A machine-learned model estimated all of the following values to approximate the stated functional; they are not calculations or measurements. Some random noise has been added.

System: a vacancy of Ti next to Ag on Ti's site in rutile TiO2 (P42/mnm); functional: surrogate HSE06; pairing energy (positive means attraction) for neutral pair from neutral constituents: -0.37 eV.
As for In on Zn's site next to interstitial Zn in zinc-blende ZnS (F-43m), the E_bind (positive if bound) for neutral defects with surrogate HSE06 comes out at 0.5 eV.
Based on surrogate HSE06, the binding energy (positive if they attract) (between neutral defects) for the Bi–Li complex (Bi_Ga–Liᵢ) in GaP is estimated at 0.75 eV.
For the complex formed by a Te monovacancy and an interstitial Zr atom in zinc telluride (ZnTe), the binding energy of the complex (positive = bound) for neutral defects at the surrogate HSE06 level of theory is 1.5 eV.
The predicted pair dissociation energy (energy needed to split the neutral pair into isolated neutral defects) for B at a site normally held by Te next to B at a site normally held by Te in single-layer molybdenum ditelluride, using surrogate HSE06, is 0.57 eV.
The short answer is that the surrogate HSE06 pairing energy (> 0 is attractive) for neutral defects for H on O's site next to Ni on Zr's site in monoclinic ZrO2 (P21/c) is about 1.23 eV.
